ML-r²SCAN predicts that La₃Ru₂Sn₃Zn (space group P6̄2m, #189) has a density of states at the Fermi level with spin-orbit coupling of 0.559 per eV per atom.